Estimates, from a fitted model

compound | ML-estimated bandgap [eV]
Ta2Ti2O9 is 3.34
BaC$_2$S$_4$ is 3.36
Sn$_3$MgRb$_2$Te$_8$ is 1.06
AlO is 3.61
Sn$_{0.9}$Ge$_{0.1}$O$_2$ is 3.84
K$_3$Nb$_2$Sb$_{0.15}$As$_{0.85}$Se$_{11}$ is 1.50
Cu1.85Zn1.1Si0.06Sn0.94S4.1 is 1.54
Cd$_{0.8}$In$_{2.058}$Al$_{0.042}$Ag$_{0.1}$Te$_4$ is 1.08
CdP$_3$C$_3$ClH$_4$S is 3.08
YV$_{0.95}$P$_{0.05}$O$_4$ is 3.74
K$_{0.04}$Cs$_{0.96}$NiCl$_3$ is 3.48
Cs$_2$NaV$_{0.99}$Sc$_{0.01}$Cl$_6$ is 2.65
monoclinic Na$_{1.9}$Li$_{0.1}$TeMoO$_6$ (P2$_1$/c) is 3.69
Na$_{0.13}$Li$_{0.87}$F is 12.11
In$_4$Na$_4$C$_{19}$ is 2.42
Sn$_4$TeBr$_6$ is 2.28
C$_{0.94}$Ge$_{0.06}$O$_2$ is 7.63
C6O5I2N2 is 2.99
SrMg2AlN3 is 3.33
Ba2MgSe6Te (I4/m) is 1.62
FeI$_3$ is 2.65
Cd$_{0.9}$Ba$_{0.1}$O is 2.56
NdCr$_3$O$_6$ is 2.58
AgCl$_{0.85}$F$_{0.15}$ is 3.00
In$_2$Se$_{0.8}$Te$_{2.2}$ is 1.11
Al$_{0.89}$In$_{0.11}$N is 4.88
Al$_{0.65}$Ga$_{0.35}$N is 4.86
SnPK$_{0.03}$H$_{0.97}$O$_3$ is 4.09
NiTaSe$_5$ is 0.60
Sr$_{0.05}$Ba$_{0.95}$Tb$_2$PdO$_5$ is 2.44
Ga$_2$Al$_2$BaO$_7$ is 5.34
Yb0.2Gd1.8O3 is 5.19